Machine-learning estimates, not calculations

At the ML-predicted HSE06 level, the Nb–Te complex (Nb_{Hf}–Te_{O}) in o-hafnium oxide (Pca21, #29) shows a binding energy Eb (isolated defects minus complex) for EF at the CBM of 0.75 eV.

At the surrogate HSE06 level, the Be–Hf complex (Be_{In}–Hf_{In}) in IGZO (P2/m, #10) (ordered arrangement of the alloy atoms) shows a binding energy Eb (isolated defects minus complex) for (Be_{In}-Hf_{In})²⁺ from Be_{In}⁺ + Hf_{In}⁺ of -0.04 eV.

At the ML-r2SCAN level, Mo_{i} migration in zinc oxide (1+ charge state) shows a migration barrier of 0.92 eV.

According to ML-predicted HSE06, the Mn–O complex (Mn_{Ga}–O_{i}) in gallium nitride (remark: shallow levels aren't counted) has a charge-state transition level (0/-) referenced to the VBM of 2.09 eV.

At the ML-HSE06 level, Hf on In's site next to S on O's site in bixbyite In2O3 (Ia-3) (remark: shallow levels aren't counted) shows a charge-state transition level (7+/5+) under the CBM of 2.08 eV.

According to ML-predicted HSE06, the vacancy–Na complex (v_{Si}–Na_{i}) in low quartz (silica) has a binding energy Eb (isolated defects minus complex) for (v_{Si}-Na_{i})⁻ from v_{Si}²⁻ + Na_{i}⁺ of 3.93 eV.

At the ML-predicted HSE06 level, the Si–Cr complex (Si_{La}–Cr_{i}) in hexagonal lanthanum oxide shows a binding energy Eb (isolated defects minus complex) for (Si_{La}-Cr_{i})⁺ from Si_{La}⁺ + Cr_{i}⁰ of 1.03 eV.

According to ML-HSE06, the Mn–H complex (Mn_{Al}–H_{i}) in α-alumina (R-3c, #167) has a binding energy Eb (isolated defects minus complex) for (Mn_{Al}-H_{i})³⁻ from Mn_{Al}²⁻ + H_{i}⁻ of -0.29 eV.

According to ML-estimated HSE06, the Se–Mn complex (Se_{Si}–Mn_{i}) in silicon has a binding energy Eb (isolated defects minus complex) for (Se_{Si}-Mn_{i})²⁺ from Se_{Si}⁺ + Mn_{i}⁺ of 0.42 eV.

At the ML-predicted HSE06 level, Zn on C's site next to interstitial Mn in 4H-SiC (P63mc) (remark: shallow levels aren't counted) shows a charge-state transition level (0/-) referenced to the VBM of 2.19 eV.

According to ML-predicted HSE06, Cl_{i} migration in molybdenum disulfide (P63/mmc, #194) (bulk 2H, 1+ charge state) has a migration barrier of 0.81 eV.

At the ML-HSE06 level, the Mg–Li complex (Mg_{Al}–Li_{i}) in aluminum nitride shows a binding energy Eb (isolated defects minus complex) for (Mg_{Al}-Li_{i})⁺ from Mg_{Al}⁰ + Li_{i}⁺ of 0.3 eV.

According to ML-estimated HSE06, the Ag–Cl complex (Ag_{Mg}–Cl_{i}) in magnesium oxide has a binding energy Eb (isolated defects minus complex) for EF at the VBM of 0.03 eV.

At the surrogate HSE06 level, the Al–Mo complex (Al_{Ga}–Mo_{Ga}) in gallium phosphide shows a binding energy Eb (isolated defects minus complex) for (Al_{Ga}-Mo_{Ga})⁰ from Al_{Ga}⁰ + Mo_{Ga}⁰ of 0.06 eV.

According to surrogate HSE06, the Te–H complex (Te_{O}–H_{i}) in rutile (titanium dioxide) has a binding energy Eb (isolated defects minus complex) for neutral pair from neutral constituents of 0.02 eV.

According to ML-HSE06, Re on Ge's site next to interstitial N in diamond-cubic Ge (Fd-3m) has a binding energy Eb (isolated defects minus complex) for EF at the VBM of 0.77 eV.

At the surrogate HSE06 level, Sc on Al's site next to Ti on Al's site in rhombohedral LaAlO3 (R-3c) (remark: shallow levels aren't counted) shows a charge-state transition level (+/0) referenced to the VBM of 4.04 eV.

According to estimated HSE06, the Sb–Si complex (Sb_{Sn}–Si_{Sn}) in rutile tin dioxide (P42/mnm, #136) has a binding energy Eb (isolated defects minus complex) for neutral pair from neutral constituents of 0.11 eV.

At the surrogate r2SCAN level, C_{i} migration in silicon nitride (P63/m, #176) (β-phase, 2+ charge state) shows a migration barrier of 1.02 eV.

At the surrogate HSE06 level, N migration by the interstitial mechanism in YOF (R-3m) (rhombohedral, charge +3) shows a migration barrier of 1.35 eV.

According to ML-HSE06, the B–Zr complex (B_{Ga}–Zr_{Ga}) in beta-gallium oxide (C2/m, #12) (remark: shallow levels aren't counted) has a charge-state transition level (2+/+) under the CBM of 3.89 eV.

According to surrogate r2SCAN, As_{i} migration in zirconia (P42/nmc, #137) (tetragonal, 3+ charge state) has a migration barrier of 1.89 eV.

According to ML-HSE06, the Al–F complex (Al_{C}–F_{C}) in carbon (Fd-3m, #227) (remark: shallow levels aren't counted) has a charge-state transition level (-/2-) referenced to the VBM of 4.38 eV.

According to surrogate HSE06, the P–Zn complex (P_{N}–Zn_{Si}) in sinoite (disilicon dinitride oxide) (remark: shallow levels aren't counted) has a charge-state transition level (+/0) referenced to the VBM of 1.75 eV.